Estimates for ideal, clean interfaces

I4/mmm HfH2(101)/R-3 CaPtF6(01-12) interface | ML-predicted r2SCAN+rVV10 (remark: this method failed a lab check: work of separation) | interfacial work of separation: 2.93 J/m2
Immm Ti3B4(001) on P63/mmc Nb4AlC3(0001) | ML-predicted r2SCAN+rVV10 | interfacial work of separation: 3.47 J/m2
P6/mmm YSi2(10-11)/Pm-3m RuAl(100) interface | ML-predicted r2SCAN+rVV10 | interfacial work of separation: 5.49 J/m2
P4/mmm TiAl(110)/Fm-3m Ag(100) interface | ML-predicted r2SCAN+rVV10 | interfacial work of separation: 2.93 J/m2
Pm-3m CuAu3(111)/Cmc2_1 Ge2ON2(110) interface | ML-predicted r2SCAN+rVV10 (remark: this method failed a lab check: work of separation) | interfacial work of separation: 1.64 J/m2
Ir(001) coating on V-terminated SrVO3(001) | ML-predicted r2SCAN+rVV10 (remark: this method has passed no lab check, and failed one on pairs that react) | interfacial work of separation: 2.18 J/m2
P-6m2 WC(10-10)/P6/mmm NbAu2(10-10) interface | ML-predicted r2SCAN+rVV10 | interfacial work of separation: 5.38 J/m2
Pm-3m YPt3(100)/P6/mmm NbB2(11-20) interface | ML-predicted r2SCAN+rVV10 | interfacial work of separation: 4.47 J/m2